According to ML-r²SCAN+rVV10, melt-quenched amorphous B–Y–Si–O (15.6 at.% B, 12.1 at.% Y, 10.2 at.% Si and 62 at.% O) (remark: a learned potential made the glass) has a density of 3.4 g/cm³. According to ML-r2SCAN, the (001) surface of CaAg2Ga (space group Pnma) has an E_vac − E_F of 3.5 eV.